Learned estimates of DFT results for materials that may not exist:

## Be2CdS3 (100) [Cmc21]
ML-DFT-r2SCAN results
ionisation energy: 6.78 eV

## ordered AgGa0.5Al0.5O2 (111) [P2/m]
ML-DFT-r2SCAN results
ionisation energy: 5.33 eV

## ordered CoAl0.75Ga0.25CrO4 (10-1) [P2]
ML-DFT-r2SCAN results
ionisation energy: 4.47 eV

## Ga2Sr2O5 (010) [Ima2]
ML-r2SCAN+rVV10 results
ionisation energy: 5.96 eV